Surrogate-model predictions

The Hf-Ni pair (Hf_C–Ni_i) in 4H-CSi (P6_3mc, no. 186) was studied in surrogate hybrid DFT (HSE06), where its binding energy (positive if they attract) (Fermi level at the valence band's top) equals 0.08 eV.

Within estimated hybrid DFT (HSE06), N on Ge's site next to Re on Si's site in zinc-blende SiGe (F-43m) (an ordered alloy) is found to have a binding energy (positive if they attract) (N_Ge(0) + Re_Si(0) → N_Ge–Re_Si(0)) of 1.51 eV.